Values estimated by a neural network.

Calculations on a Ti antisite on the O site in Ca$_{3}$TiO$_{5}$ (P$\bar{1}$) with ML-DD-RSH-CAM (remark: further charges may be stable) yield a donor level (+/0) above E$_{v}$ of 4.95 eV.
Calculations on Sn on Ga's site in Ga2TeS2 (Cc) with ML-hybrid DFT (HSE06) (remark: further charges may be stable) yield a donor level (+/0) above E$_{v}$ of 1.61 eV.
With ML-r²SCAN+rVV10 with HSE06 band edges, we obtain for a Sb antisite on the Bi site in Sr$_{8}$BiSb$_{3}$Se$_{2}$ (C2) (remark: further charges may be stable) a donor level (+/0) above E$_{v}$ of 0.01 eV.
With ML-hybrid DFT (HSE06), we obtain for the Se self-interstitial in SrMg$_{2}$Se$_{3}$ (P$\bar{3}$m1) (remark: further charges may be stable) a donor level (+/0) above E$_{v}$ of 0.45 eV.
With ML-r²SCAN+rVV10 with HSE06 band edges, we obtain for Mg substituting for Be in Hg$_{2}$BeTe$_{3}$ (Cmc2$_{1}$) (remark: further charges may be stable) a donor level (+/0) above E$_{v}$ of 0.01 eV.
Calculations on the Nb vacancy in Ni$_{2}$Nb$_{2}$O$_{7}$ (P$\bar{1}$) with ML-hybrid DFT (HSE06) (remark: further charges may be stable) yield a donor level (+/0) above E$_{v}$ of 0.81 eV.
Calculations on Zr substituting for Y in YSc$_{3}$O$_{6}$ (Ia$\bar{3}$) with ML-r²SCAN with HSE06 band edges (remark: further charges may be stable) yield a donor level (+/0) above E$_{v}$ of 4.89 eV.
Calculations on Ho on Ca's site in BaCa5Te6 (C2/m) with ML-hybrid DFT (HSE06) (remark: further charges may be stable; 4f levels left out) yield a donor level (+/0) above E$_{v}$ of 2.28 eV.
With ML-hybrid DFT (HSE06), we obtain for the Mg self-interstitial in BeMg$_{3}$Te$_{4}$ (I$\bar{4}$2m) (remark: further charges may be stable) a donor level (+/0) above E$_{v}$ of 2.52 eV.
Calculations on F substituting for Rb in Rb$_{3}$TeS$_{2}$ (P$\bar{6}$2m) with ML-r²SCAN+rVV10 with HSE06 band edges (remark: further charges may be stable) yield a donor level (+/0) above E$_{v}$ of 0.36 eV.
With ML-hybrid DFT (HSE06), we obtain for As substituting for Si in Gd$_{4}$Si$_{3}$S$_{12}$ (P2$_{1}$/c) (remark: further charges may be stable) a donor level (+/0) above E$_{v}$ of 1.83 eV.
Calculations on a Se antisite on the Pt site in PtGeSe$_{3}$ (C2/m) with ML-r²SCAN+rVV10 with HSE06 band edges (remark: further charges may be stable) yield a donor level (+/0) above E$_{v}$ of 0.48 eV.
Calculations on Si on Ga's site in Ga3AlO6 (R-3) with ML-hybrid DFT (HSE06) (remark: further charges may be stable) yield a donor level (+/0) above E$_{v}$ of 5.34 eV.
Calculations on Te substituting for Bi in Bi$_{2}$Ge$_{3}$O$_{9}$ (P6$_{3}$/m) with ML-hybrid DFT (HSE06) (remark: further charges may be stable) yield a donor level (+/0) above E$_{v}$ of 3.16 eV.
With ML-DD-RSH-CAM, we obtain for the O vacancy in Y$_{2}$O$_{3}$ (C2/m) (remark: further charges may be stable) a donor level (+/0) above E$_{v}$ of 5.19 eV.
With ML-hybrid DFT (HSE06), we obtain for Cl on O's site in PbTiO3 (I4/m) (remark: further charges may be stable) a donor level (+/0) above E$_{v}$ of 2.87 eV.
With ML-hybrid DFT (HSE06), we obtain for a Ge antisite on the Ag site in AgGeSbSe$_{3}$ (P3$_{1}$) (remark: further charges may be stable) a donor level (+/0) above E$_{v}$ of 1.04 eV.
With ML-hybrid DFT (HSE06), we obtain for H in an interstitial position in BaAg$_{2}$MgV$_{2}$O$_{8}$ (P$\bar{3}$) (remark: further charges may be stable) a donor level (+/0) above E$_{v}$ of 2.72 eV.
Calculations on O on Sb's site in KSb (P21/c) with ML-hybrid DFT (HSE06) (remark: further charges may be stable) yield a donor level (+/0) above E$_{v}$ of 0.41 eV.
With ML-hybrid DFT (HSE06), we obtain for Al substituting for Mg in LiMg$_{2}$BiTe (I2$_{1}$2$_{1}$2$_{1}$) (remark: further charges may be stable) a donor level (+/0) above E$_{v}$ of 1.76 eV.
Calculations on a Se self-interstitial (Se_i) in AgNbRb2Se4 (Fddd) with ML-hybrid DFT (HSE06) (remark: further charges may be stable) yield a donor level (+/0) above E$_{v}$ of 0.10 eV.
Calculations on Pr on Li's site in LiMn2CaS4 (I-42m) with ML-r²SCAN with HSE06 band edges (remark: further charges may be stable; 4f levels left out) yield a donor level (+/0) above E$_{v}$ of 1.43 eV.
With ML-r²SCAN with HSE06 band edges, we obtain for a P-on-Bi antisite (P_Bi) in Al2BiP3 (Cc) (remark: further charges may be stable) a donor level (+/0) above E$_{v}$ of 0.50 eV.
With ML-hybrid DFT (HSE06), we obtain for Al on Mg's site in MgCd2S3 (Imm2) (remark: further charges may be stable) a donor level (+/0) above E$_{v}$ of 2.78 eV.